ML estimates for materials that may not exist (not first-principles results)

Crystal  Symmetry  System  Functional  Remark  Result
Ca8MgAl2Sb14  P42/nmc  -  ML-r²SCAN+rVV10  -  predicted energy gap 0.00 eV
TaBeSi  Imma  -  ML-r2SCAN  -  enthalpy of formation -0.34 eV per atom
Sc6Mg5Sb  Cmmm  -  ML-r2SCAN  -  bulk modulus K 56 GPa
Y2Pt3GaSn4  P-4m2  -  ML-r2SCAN  -  intraband plasma frequency 4.20 eV
(110)-oriented MgMoOs2 surface  Fm-3m  -  ML-r2SCAN  -  r2SCAN-calculated adsorption energy E_ads for NH3 -1.14 eV
a-(TeO2)0.693(Al2O3)0.176(La2O3)0.131  -  -  ML-r²SCAN+rVV10  a learned potential made the glass  formation energy -2.14 eV per atom
(001)-oriented CaH4PbSe4O16 surface  C2/m  -  ML-r²SCAN+rVV10  -  IP 7.63 eV
Au3Zn deposited on a-Al2O3, with 7 interfacial O atoms per nm²  -  -  ML-r2SCAN  a learned potential made the glass  unrelaxed W_sep 2.95 J/m2
GaP(100)/Ru2B3 interface  -  -  ML-r2SCAN  -  areal energy density of the interface 1.28 J/m2
amorphous Ta75Zn25 oxide  -  -  ML-r²SCAN+rVV10  a learned potential made the glass  mass per unit volume 7.41 g/cm^3
Ca2NdNbO6  P21  -  ML-HSE06  -  ε_∞ 3.95
SrSi(BO3)2  Ibam  -  ML-r2SCAN  -  average electron effective mass 0.55 m_e
(111)-oriented Zr2N surface  Fm-3m  -  ML-r2SCAN  -  workfunction 4.11 eV
Ti3GaC  Cmcm  -  ML-r2SCAN  -  predicted energy gap 0.00 eV
Ni2Ge  P63/mmc  (11-22) surface  ML-r2SCAN  -  workfunction 4.78 eV
(001)-oriented BaYIn2 surface  P4/mmm  -  ML-r²SCAN+rVV10  -  workfunction 1.97 eV
monolayer InSe on AuIn2(111)  -  -  ML-r²SCAN+rVV10 with HSE06 band edges  this method failed a lab check  Schottky barrier height for electrons 0.20 eV
GaN(0001)/Re interface  -  -  ML-r²SCAN with HSE06 band edges  this method failed a lab check  Schottky barrier height for electrons 1.27 eV
Co6O7(OH)5  P21/m  -  ML-r2SCAN  -  bulk modulus K 166 GPa
SiO2/HfO2 (amorphous, oxide dipole layer with Pt/Ba = 75/25)  -  -  ML-r2SCAN  a learned potential made the glass; this method failed a lab check; the HfO2 is largely crystalline  V_t shift -0.772 V
Pmmn Ag3Sn(001) on P63mc CdS(0001)A  -  -  ML-r²SCAN+rVV10 with HSE06 band edges  this method failed a lab check  Schottky barrier height for electrons 0.54 eV
β-AlGaO3/β-Al1.5Ga0.5O3 on β-Al0.5In0.25Ga1.25O3(−201)  -  -  an ML model of a dielectric-dependent hybrid with spin–orbit coupling  this method failed a lab check  barrier height for electrons going from the first layer to the second layer 0.37 eV
cubic CdTe(110) on a cubic BeSe(110) substrate  -  -  ML-r²SCAN+rVV10 with HSE06 band edges  -  barrier height for holes going from the film to the substrate 0.69 eV
Ca2MgIn2  C2/m  -  ML-r2SCAN  -  predicted energy gap 0.00 eV
Sr4ZrAg5  P4/mmm  -  ML-r2SCAN  -  intraband plasma frequency 3.82 eV
InNbTeO5(TeO3)  Pca21  -  ML-r²SCAN+rVV10  -  shear modulus G 45.3 GPa
hexagonal CdSe(0001)A on an α-GaGeTe(0001) substrate  -  -  ML-r²SCAN+rVV10 with HSE06 band edges  -  barrier height for holes going from the film to the substrate -0.63 eV
NaPtAuS2O10  P-1  -  ML-HSE06  -  predicted energy gap 2.75 eV
YCr2Ga4  I4/mmm  v_Ga migration, path: the easiest  ML-r²SCAN on a learned potential's paths  -  migration energy barrier 0.60 eV
Ba2AlH7  C2/c  -  ML-r2SCAN  -  shear modulus G 21.0 GPa
TaN(10-10) [P-6m2]/rhombohedral NaInS2(10-14)  -  -  ML-r²SCAN+rVV10 with HSE06 band edges  this method failed a lab check  Schottky barrier height for electrons 1.52 eV
Te6Au2In  Immm  -  ML-r2SCAN  -  predicted energy gap 0.00 eV